Al12VZn3Au3 (Ama2), neutral vacant Au site (Va_Au), Au-rich by ML-r²SCAN → formation energy E_f 2.13 eV
Ce2Ni5B4 (C2/m), neutral vacant Ni site (Va_Ni), Ni-rich by ML-r²SCAN → formation energy E_f 1.71 eV
MgK2 (Fd-3m), neutral vacant K site (Va_K), K-rich by ML-r²SCAN → formation energy E_f 0.53 eV
Ca3CrN3 (P63/m), neutral vacant Cr site (Va_Cr), Cr-rich by ML-r²SCAN → formation energy E_f 4.58 eV
C13H10O4 (P-1), neutral vacant O site (Va_O), O-rich by ML-r²SCAN+rVV10 → formation energy E_f 2.49 eV
Fe2CoNi8 (C2/m), neutral vacant Ni site (Va_Ni), Ni-rich by ML-r²SCAN → formation energy E_f 1.61 eV
C16H13NO2S (Cc), neutral vacant O site (Va_O), O-rich by ML-r²SCAN → formation energy E_f 2.50 eV
GaCrAu3 (Pnma), neutral vacant Au site (Va_Au), Au-rich by ML-r²SCAN → formation energy E_f 0.72 eV
Zr3TiO2(AsO4)4 (Cm), neutral vacant O site (Va_O), O-rich by ML-r²SCAN → formation energy E_f 1.99 eV
Mn9Nb2Mo3O22 (R3), neutral vacant O site (Va_O), O-rich by ML-r²SCAN → formation energy E_f 4.57 eV
YTi3Fe8 (R3m), neutral vacant Y site (Va_Y), Y-rich by ML-r²SCAN → formation energy E_f 3.04 eV
Zr5MoC6 (C2/m), neutral C vacancy, C-rich by ML-r²SCAN → formation energy E_f 0.41 eV
CuAu2Zn6 (C2/m), neutral vacant Zn site (Va_Zn), Zn-rich by ML-r²SCAN → formation energy E_f 0.24 eV
Ni8GeMg7 (P-1), neutral vacant Ni site (Va_Ni), Ni-rich by ML-r²SCAN → formation energy E_f 0.53 eV
SrMgRhIn3 (Pmma), neutral vacant Mg site (Va_Mg), Mg-rich by ML-r²SCAN → formation energy E_f 1.58 eV
Ho4CdS7 (Cm), neutral vacant S site (Va_S), S-rich by ML-r²SCAN+rVV10 → formation energy E_f 2.85 eV
YMgHf (P-62m), neutral vacant Hf site (Va_Hf), Hf-rich by ML-r²SCAN → formation energy E_f 1.96 eV
Ca6Ge6W2N5 (P63/mmc), neutral vacant N site (Va_N), N-rich by ML-r²SCAN → formation energy E_f 2.91 eV
HfMo2O8 (P213), neutral vacant O site (Va_O), O-rich by ML-r²SCAN → formation energy E_f 4.40 eV
NaLa2AgF8 (P-6), neutral vacant La site (Va_La), La-rich by ML-r²SCAN → formation energy E_f 13.56 eV
SrIn2 (P-3m1), neutral Sr vacancy, Sr-rich by ML-r²SCAN → formation energy E_f 2.12 eV
HgCdTeSe (R3m), neutral vacant Se site (Va_Se), Se-rich by ML-r²SCAN+rVV10 → formation energy E_f 1.90 eV
Cs8P3Pb5Br3O36 (P63/m), neutral vacant O site (Va_O), O-rich by ML-r²SCAN → formation energy E_f 0.16 eV
Sr3B2(PO4)4 (P21/c), neutral vacant O site (Va_O), O-rich by ML-HSE → formation energy E_f 4.36 eV